Q: What does ML-r²SCAN+rVV10 give for the CuS2I bilayer (remark: this method failed a lab check)?
A: The work of separation is 0.27 J m-2.